# Approximate values from a learned model for possibly hypothetical materials (not first-principles results)

With ML-r²SCAN+rVV10, we obtain for Pt at infinite dilution in Bi (R-3m) an impurity solution energy relative to its pure element of 0.73 eV.

With ML-r2SCAN, we obtain for Fe at infinite dilution in Ca (Im-3m) an impurity solution energy relative to its pure element of 1.30 eV.

Calculations on Ir at infinite dilution in fcc Au with ML-r2SCAN yield an impurity solution energy relative to its pure element of 1.30 eV.

Calculations on Pd at infinite dilution in bcc Mo with ML-r2SCAN yield an impurity solution energy relative to its pure element of 0.95 eV.